compound  symmetry  method  remark  maximum zone-center phonon frequency (no LO-TO splitting) [cm⁻¹]
NaAg2YBr6 (sodium silver yttrium bromide)  R3  ML-r²SCAN+rVV10  without LO-TO splitting  205
Zn8(SO)(O2)7  R3  ML-r²SCAN  without LO-TO splitting  927
BiSb3Se2O4  R-3  ML-r²SCAN  without LO-TO splitting  594
Cu3BaTi4O12 (copper barium titanium oxide)  P-62m  ML-r²SCAN  without LO-TO splitting  756